| Compound | Space group | Theory | ε<sub>inf</sub> |
|---|---|---|---|
| KSeCN | Pnma | ML-r2SCAN and r2SCAN+rVV10 | 2.8 |